Surrogate-model predictions

According to ML-r2SCAN+rVV10, the hexagonal LaCu2(0001)/tetragonal Bi2O2Se(101) interface (remark: this method failed a lab check: work of separation) has a work of interfacial separation of 2.2 J/m2.

According to ML-r2SCAN+rVV10, the cubic Cu(111)/cubic TmIn3(110) interface has a work of interfacial separation of 2.29 J/m2.

According to ML-r2SCAN+rVV10, Fm-3m Al(100) on I4/mmm Pt2Si(101) has a work of interfacial separation of 2.93 J/m2.

According to ML-r2SCAN+rVV10, the hexagonal Pt2Si3(0001)/trigonal MgAl2C2(10-11) interface (remark: this method failed a lab check: work of separation) has a work of interfacial separation of 2.09 J/m2.

At the ML-r2SCAN+rVV10 level, Al3Sc(111) on LiYF4(101) (scheelite structure) (remark: this method failed a lab check: a work of adhesion's change between two substrates) shows a work of separation (WoS) of 0.51 J/m2.

According to ML-r2SCAN+rVV10, Fm-3m HfN(100) on P4/mmm Ba2Nb5O9(001) has a work of interfacial separation of 1.71 J/m2.

At the ML-r2SCAN+rVV10 level, Pnma Ni3B(010) on R-3m Bi2GeTe4(0001) (remark: this method failed a lab check: work of separation) shows a work of interfacial separation of 1.82 J/m2.

According to ML-r2SCAN+rVV10, the cubic Au(100)/hexagonal InGaO3(11-20) interface (remark: this method failed a lab check: work of separation) has a work of interfacial separation of 1.16 J/m2.

According to ML-r2SCAN+rVV10, the orthorhombic SrSn(010)/monoclinic LaVO4(010) interface (remark: this method failed a lab check: work of separation) has a work of interfacial separation of 0.78 J/m2.

According to ML-r2SCAN+rVV10, Pa-3 PdAs2(111) on Fm-3m Co2MnSn(111) has a work of interfacial separation of 3.37 J/m2.

According to ML-r2SCAN+rVV10, the hexagonal NiSb(10-10)/cubic Nb(110) interface has a work of interfacial separation of 2.49 J/m2.

According to ML-r2SCAN+rVV10, the cubic Nb3Ge(111)/cubic SmRh(111) interface has a work of interfacial separation of 3.72 J/m2.

At the ML-r2SCAN+rVV10 level, P63/mmc MoTe2(0001) on 4H SiC(0001)B shows a work of interfacial separation of 0.63 J/m2.

According to ML-r2SCAN+rVV10, P41212 SiO2(101) on P63/mmc Na3P(10-10) has a work of interfacial separation of 2.5 J/m2.

According to ML-r2SCAN+rVV10, the cubic ScAl3(111)/rhombohedral ZnTiO3(0001) interface (remark: this method failed a lab check: work of separation) has a work of interfacial separation of 1.48 J/m2.

According to ML-r2SCAN+rVV10, the tetragonal WSi2(101)/hexagonal Co(10-10) interface has a work of interfacial separation of 4.12 J/m2.

According to ML-r2SCAN+rVV10, a Pd(001) coating on ThO2(110) (remark: this method failed a lab check: a work of adhesion's change between two substrates) has a work of separation (WoS) of 1.47 J/m2.

According to ML-r2SCAN+rVV10, the cubic Ir(100)/cubic Cu(111) interface has a work of interfacial separation of 4.55 J/m2.

According to ML-r2SCAN+rVV10, Pmmn Ag3Sn(100) on R-3m CuInO2(01-12) (remark: this method failed a lab check: work of separation) has a work of interfacial separation of 0.96 J/m2.

At the ML-r2SCAN+rVV10 level, Pm-3n Mo3Si(111) on Fm-3m LaH2(111) shows a work of interfacial separation of 2.83 J/m2.

According to ML-r2SCAN+rVV10, the tetragonal TiAl(001)/cubic NdHg(110) interface has a work of interfacial separation of 2.76 J/m2.

According to ML-r2SCAN+rVV10, the cubic BeS(111)B/hexagonal InGaO3(10-10) interface has a work of interfacial separation of 1.82 J/m2.

According to ML-r2SCAN+rVV10, the tetragonal Co2B(110)/cubic Au(100) interface has a work of interfacial separation of 3.46 J/m2.

At the ML-r2SCAN+rVV10 level, the orthorhombic PtO2(110)/cubic ZnS(110) interface shows a work of interfacial separation of 1.33 J/m2.

At the ML-r2SCAN+rVV10 level, Pbcn FeAl3Si2(001) on Cmcm LaRh(010) shows a work of interfacial separation of 2.37 J/m2.

At the ML-r2SCAN+rVV10 level, a K(110) coating on Sr-ended SrVO3(001) (remark: this method has passed no lab check, and failed one on pairs that react) shows a work of separation (WoS) of 0.28 J/m2.

According to ML-r2SCAN+rVV10, the cubic PrCd(111)/orthorhombic Al2TiO5(010) interface (remark: this method failed a lab check: work of separation) has a work of interfacial separation of 1.28 J/m2.

At the ML-r2SCAN+rVV10 level, an Al(001) coating on anatase-type TiO2(101) (remark: this method failed a lab check: a work of adhesion's change between two substrates) shows a work of separation (WoS) of 1.01 J/m2.

According to ML-r2SCAN+rVV10, the hexagonal PtSb(10-10)/orthorhombic LaScO3(100) interface (remark: this method failed a lab check: work of separation) has a work of interfacial separation of 0.73 J/m2.

At the ML-r2SCAN+rVV10 level, the cubic DyH2(111)/cubic CoSi(110) interface shows a work of interfacial separation of 2.12 J/m2.

At the ML-r2SCAN+rVV10 level, the hexagonal YSi2(10-11)/orthorhombic CdP2(100) interface (remark: this method failed a lab check: work of separation) shows a work of interfacial separation of 0.98 J/m2.

At the ML-r2SCAN+rVV10 level, the trigonal GaPO4(0001)/orthorhombic RuGa2(010) interface shows a work of interfacial separation of 2.29 J/m2.